# Predictions of a model fitted to DFT for known or invented materials

crystal  method  interfacial energy σ [J/m^2]
ScGa$_{3}$ contact to AlGaN$_{2}$(10$\bar{1}$0)  ML-r²SCAN  0.59
GdSi contact to AlGaAs$_{2}$(110)  ML-r²SCAN  -0.36
NbCr2 on β-Ga2O3(001)  ML-r²SCAN  -0.22
AuZn contact to AlGaN$_{2}$(000$\bar{1}$)  ML-r²SCAN  1.49